formula & symmetry & functional & cohesive energy [eV per atom] \\
\hline
Ba4H8RuRh3 & P3m1, trigonal & ML-r2SCAN & 3.6 \\
CaNb3AlSi2Ni & Pnma, orthorhombic & ML-r2SCAN & 5.4 \\
OsWTi5B6 & C2/m, monoclinic & ML-r2SCAN & 6.8 \\
SrTl2I8 & C2/m, monoclinic & ML-r2SCAN+rVV10 & 2.4 \\
MgAg3V2Se6 & C2/m, monoclinic & ML-r2SCAN & 3.5 \\
Sb4AgInGe2 & R-3m, rhombohedral & ML-r2SCAN & 2.8 \\
VNbCAs & P6_3mc, hexagonal & ML-r2SCAN & 6.1 \\
AlWP & Pnma, orthorhombic & ML-r2SCAN & 5.3 \\